ML-r2SCAN+rVV10 predicts that La4MgPS2 (P2/m) has a T_lum (film thickness 10 nm) of 58.9 %.
ML-r2SCAN+rVV10 gives BaPd2Bi2 (P4/nmm, No. 129) a T_lum (film thickness 10 nm) of 52.1 %.
ML-r2SCAN+rVV10 gives Hf2TiTe4 (C2/m, No. 12) a T_lum (film thickness 10 nm) of 46.1 %.
ML-DFT (r2SCAN) predicts that Mg2NiCuGa4 (Amm2, No. 38) has a T_lum (film thickness 10 nm) of 17.5 %.